Values estimated by a neural network for known or invented materials (not first-principles results):

Ca4PBr5 (space group P21/m)
functional: ML-HSE06
estimated band-gap energy: 2.8 eV

Rb4Th2Si4Sb9 (space group P21)
functional: ML-DD-r2SCANH with spin-orbit coupling
estimated band-gap energy: 1.2 eV

Sm3MnAlS7 (space group P63)
functional: ML-HSE06
remark: 4f levels left out
estimated band-gap energy: 2.9 eV

C10H10B2N4 (space group R3)
functional: ML-HSE06
estimated band-gap energy: 5.1 eV

BaSrAgH4F (space group Ama2)
functional: ML-HSE06
estimated band-gap energy: 3.0 eV

C4H6N4O (space group P21/c)
functional: ML-HSE06
estimated band-gap energy: 5.0 eV

CoV3(AsO4)6 (space group P1)
functional: ML-HSE06
estimated band-gap energy: 2.9 eV

Mg3BeTe4 (space group Cmc21)
functional: ML-DD-r2SCANH with spin-orbit coupling
estimated band-gap energy: 3.7 eV